Surrogate-model predictions

With estimated HSE06, we obtain for aluminum at the indium position next to a gallium vacancy (AlIn–VGa) in CuAu-I ordered InGaAs2 (an ordered alloy) an E_bind (energy released on pairing) for Fermi energy at the valence band edge of 0.04 eV.

Calculations on the fluorine–vacancy pair (FC–VC) in diamond (carbon) with surrogate HSE06 yield an E_bind (energy released on pairing) for (F_{C}-V_{C}) (q = +1) from F_{C} (q = +1) + V_{C} (q = 0) of 5.74 eV.

Calculations on bismuth at the silicon position next to titanium at the carbon position (BiSi–TiC) in 4H-silicon carbide with surrogate HSE06 yield an E_bind (energy released on pairing) for (Bi_{Si}-Ti_{C}) (q = +2) from Bi_{Si} (q = +1) + Ti_{C} (q = +1) of 0.28 eV.

With ML-predicted HSE06, we obtain for a germanium vacancy next to iron in an interstitial position (V_{Ge}–Fe_{i}) in tetragonal germanium dioxide an E_bind (energy released on pairing) for (V_{Ge}-Fe_{i}) (q = -2) from V_{Ge} (q = -3) + Fe_{i} (q = +1) of 5.1 eV.